Estimates, from a fitted model

Columns: ML-estimated band gap [eV]; ML-estimated melting temperature T_m [K]
SrZn(GeO₃)₂, 4.48 1500
CsTmSe1.5S0.5, 3.14 1700
TiSe₀.₀₂S₁.₉₈, 0.73 1400
Eu₂V₄Bi₂TeO₁₉, 2.74 1400
Cs₃Sb₁.₃₆Bi₀.₆₄Br₉, 2.41 930
Ge₀.₆Ir₀.₄KLi₃O₄, 1.74 1200
SrAg₂GeSe₄ (I4̄2m), 1.36 1100
CuSc₂O₄, 1.93 1900